According to ML-DFT (r2SCAN), Ac3Nb2Al13Pd3 (Pmc2_1, orthorhombic) has a modulus of rigidity (G) of 60 GPa.

According to ML-r2SCAN+rVV10, the NaBaRh3PtBi4 (1 0 0) surface (P-1, triclinic) has a work function φ of 3.8 eV.

At the ML model of a dielectric-dependent hybrid + SOC level, the β-AlGaO3/β-AlIn0.5Ga0.5O3 heterojunction on a (001) β-Ga2O3 substrate (remark: this method failed a lab check) shows a CBO (β-AlIn0.5Ga0.5O3 relative to β-AlGaO3) of -0.8 eV.

At the ML-r2SCAN+U on a learned potential's paths level, Ti hopping between interstitial positions in Hg2TiO4 (Fddd, orthorhombic) (ion charge: 3, path: the easiest) shows an activation energy for migration of 1.4 eV.